{"compound": "Ge(100) with a FeCo₂Ga overlayer", "method": "ML-r2SCAN with HSE06 band edges", "remark": "this method failed a lab check", "n-SBH [eV]": 0.54}
{"compound": "InAlAs₂(110) with a ScZn overlayer", "method": "ML-r2SCAN with HSE06 band edges", "remark": "this method failed a lab check", "n-SBH [eV]": 0.29}
{"compound": "Ga₂AsSb(001) with a ZrNi₃ overlayer", "method": "ML-r2SCAN with HSE06 band edges", "remark": "this method failed a lab check", "n-SBH [eV]": 0.06}
{"compound": "Ta2AlC on ZnO(000-1)", "method": "ML-r2SCAN with HSE06 band edges", "remark": "this method failed a lab check", "n-SBH [eV]": 0.06}
{"compound": "ZrIr3 on InAlP2(001)", "method": "ML-r2SCAN with HSE06 band edges", "remark": "this method failed a lab check", "n-SBH [eV]": 0.96}
{"compound": "VPd3 on InGaAs2(110)", "method": "ML-r2SCAN with HSE06 band edges", "remark": "this method failed a lab check", "n-SBH [eV]": -0.01}
{"compound": "PtGe on AlGaN2(000-1)", "method": "ML-r2SCAN with HSE06 band edges", "remark": "this method failed a lab check", "n-SBH [eV]": 2.16}
{"compound": "Si(111) with a W₅Si₃ overlayer, with segregated B", "method": "ML-r2SCAN with HSE06 band edges", "remark": "this method failed a lab check", "n-SBH [eV]": 0.62}